Formula & Symmetry & Theory & Remark & Highest optical phonon frequency at Γ [1/cm] \\
\hline
CrLuO$_{6}$Te & P-31c & ML-PBEsol+U & without LO-TO splitting & 735 \\
BeSb$_{2}$Si & I-42d & ML-r²SCAN+rVV10 & without LO-TO splitting & 509 \\
Cl$_{4}$CoTl$_{2}$ & P2/m & ML-r²SCAN+U & without LO-TO splitting & 277 \\
Na$_{2}$S$_{4}$W$_{3}$ & R-3 & ML-HSEsol & without LO-TO splitting & 416 \\
AsCsTe$_{2}$Y$_{2}$ & P-3m1 & ML-r²SCAN+rVV10 & without LO-TO splitting & 202 \\
DyKO2 & #166 & ML-r2SCAN meta-GGA & without LO-TO splitting & 481 \\
AgMgS$_{4}$Sb & I-4 & ML-r2SCAN meta-GGA & without LO-TO splitting & 377 \\
As$_{4}$Be$_{2}$Na$_{2}$Zn & F-43m & ML-r²SCANh & without LO-TO splitting & 488 \\
NiZr3S6 & P-31c & ML-r2SCAN meta-GGA & without LO-TO splitting & 349 \\
Cl$_{4}$GaHgLi$_{2}$ & I-42m & ML-r2SCAN meta-GGA & without LO-TO splitting & 371 \\
BeCdSiGeP4 & I41/amd & ML-r²SCANh & without LO-TO splitting & 565 \\
Bi$_{12}$HfO$_{20}$ & I23 & ML-r²SCANh & without LO-TO splitting & 704 \\
I$_{3}$MnRb & Pnma & ML-r²SCAN+rVV10 & without LO-TO splitting & 174 \\
AsSiTe & R3 & ML-r²SCAN+rVV10 & without LO-TO splitting & 429 \\
CeNd$_{2}$Po$_{5}$ & Pnma & ML-r2SCAN meta-GGA & without LO-TO splitting & 142 \\
K8PbTe6 & I-42m & ML-r2SCAN meta-GGA & without LO-TO splitting & 161 \\